{"compound": "PdSn/InGaP2(001) interface", "method": "ML-r2SCAN", "interfacial energy per unit area (γ_int) [J/m²]": 0.8}
{"compound": "FeB4/ZnO(000-1) interface", "method": "ML-r2SCAN", "interfacial energy per unit area (γ_int) [J/m²]": 0.7}
{"compound": "PdSi on O-terminated diamond(001)", "method": "ML-r2SCAN", "interfacial energy per unit area (γ_int) [J/m²]": -1.9}
{"compound": "CoZn13/4H-SiC(000-1) interface", "method": "ML-r2SCAN", "interfacial energy per unit area (γ_int) [J/m²]": 1.7}